Machine-learning estimates, not calculations

## alpha-Al2O3, Fe_Al-Li_Al complex
ML-predicted HSE06 results
defect-pair binding energy for Fe_Al(0) + Li_Al(-2) → Fe_Al–Li_Al(-2): 0.26 eV

## C in Fd-3m, complex of Ag at a C site and O at a C site
ML-HSE06 results
reaction energy gain for Ag_C(-1) + O_C(0) → Ag_C–O_C(-1): 5.82 eV

## zinc-blende GaAs, extra, interstitial Mn atom beside Sn at a Ga site
ML-HSE06 results
binding energy (positive if they attract) (Sn_Ga(+1) + Mn_i(0) → Sn_Ga–Mn_i(+1)): 0.03 eV

## sphalerite (ZnS), N_S-Si_Zn pair
ML-HSE06 results
remark: shallow levels aren't counted
transition level above valence band (+1/-1): 2.91 eV